Machine-learning estimates, not calculations

- 4H-SiC, nearest-neighbour configuration of Pd substituting for Si and B at a site normally held by C: ML-estimated HSE06 neutral complex dissociation energy 1.53 eV